# Predictions of a model fitted to DFT for real and hypothetical materials

Hf18NbCuNi7Sn3 (space group P21) | ML-DFT-r2SCAN | intraband plasma frequency 1.70 eV
LiZn₁₃ (space group Fm3̄c) | ML-DFT-r2SCAN | intraband plasma frequency 4.12 eV